Estimates for ideal, clean interfaces

[ML-predicted r²SCAN+rVV10] Pmc21 AlGaN2(010) [wurtzite (10-10)] on Fm-3m K2SnCl6(100): work of separation W_sep = 0.41 J/m²
[ML-predicted r²SCAN+rVV10] TbMg(110)/Nb3Au(110) interface: work of separation W_sep = 3.07 J/m²
[ML-predicted r²SCAN+rVV10] P6/mmm MgB2(10-11) on F-43m TbNiSb(110) (remark: this method failed a lab check: work of separation): work of separation W_sep = 2.01 J/m²
[ML-predicted r²SCAN+rVV10] ZrTe2(0001)/AgInS2(110) interface (remark: this method failed a lab check: work of separation): work of separation W_sep = 0.24 J/m²
[ML-predicted r²SCAN+rVV10] ZrPtGe(001)/CoGa3(100) interface: work of separation W_sep = 2.78 J/m²
[ML-predicted r²SCAN+rVV10] VB(010)/SrTiO3(100) interface (remark: this method failed a lab check: work of separation): work of separation W_sep = 2.67 J/m²
[ML-predicted r²SCAN+rVV10] Ni3C(01-12)/AlB2(0001) interface: work of separation W_sep = 4.61 J/m²
[ML-predicted r²SCAN+rVV10] RuB2(100)/InP(111)A interface (remark: this method failed a lab check: work of separation): work of separation W_sep = 1.79 J/m²
[ML-predicted r²SCAN+rVV10] P6/mmm YSi2(11-20) on I4/mmm WSi2(110): work of separation W_sep = 2.6 J/m²
[ML-predicted r²SCAN+rVV10] CoPt(100)/K3As(10-10) interface (remark: this method failed a lab check: work of separation): work of separation W_sep = 1.48 J/m²
[ML-predicted r²SCAN+rVV10] V3B2(100)/TaO2(101) interface: work of separation W_sep = 3.5 J/m²
[ML-predicted r²SCAN+rVV10] Ni(001)/Si-ended RuSi(111) (caesium chloride type) interface (remark: this method has passed no lab check, and failed one on pairs that react): work of separation W_sep = 4.21 J/m²
[ML-predicted r²SCAN+rVV10] ThN(100)/GeS(100) interface (remark: this method failed a lab check: work of separation): work of separation W_sep = 1.36 J/m²
[ML-predicted r²SCAN+rVV10] Ho(10-11)/Li3P(0001) interface (remark: this method failed a lab check: work of separation): work of separation W_sep = 1.16 J/m²
[ML-predicted r²SCAN+rVV10] P63/mmc Ti2AlN(0001) on P63/mmc NiAs(10-10): work of separation W_sep = 3.72 J/m²
[ML-predicted r²SCAN+rVV10] LiTl(100)/ZnF2(101) interface (remark: this method failed a lab check: work of separation): work of separation W_sep = 1.84 J/m²
[ML-predicted r²SCAN+rVV10] P-3m1 PtTe2(0001) on P63mc PbI2(0001) [4H polytype] (remark: this method failed a lab check: work of separation): work of separation W_sep = 0.2 J/m²
[ML-predicted r²SCAN+rVV10] Os(0001) on GaPO4(01−12) (berlinite structure) (remark: this method failed a lab check: a work of adhesion's change between two substrates): work of separation W_sep = 1.31 J/m²
[ML-predicted r²SCAN+rVV10] I41/amd ThCl4(001) on F-43m LiAlSi(100): work of separation W_sep = 0.87 J/m²
[ML-predicted r²SCAN+rVV10] Pt(110)/SrPd2(111) interface: work of separation W_sep = 2.97 J/m²
[ML-predicted r²SCAN+rVV10] CaAgAs(0001)/CrGeTe3(0001) interface: work of separation W_sep = 0.6 J/m²
[ML-predicted r²SCAN+rVV10] MgH2(110)/ZrSiO4(100) interface: work of separation W_sep = 1.3 J/m²
[ML-predicted r²SCAN+rVV10] FeCo(110)/PdHg(101) interface: work of separation W_sep = 2.87 J/m²
[ML-predicted r²SCAN+rVV10] cubic NbN(100)/CaAg(001) interface: work of separation W_sep = 1.32 J/m²